Predictions of a model fitted to DFT for materials that may not exist

compound & space group & theory & predicted band gap [eV] \\
\hline
PdAgGaIn intermetallic & F-43m & ML-r2SCAN & 0.00 \\